Task: estimate the ML-r2SCAN+rVV10 result for the (110) Mg2CaS3 surface (#36).
Answer: ionisation energy 6.25 eV

Task: estimate the ML-DFT (r2SCAN) result for LaAu2GaSn (#129).
Answer: predicted energy gap 0.00 eV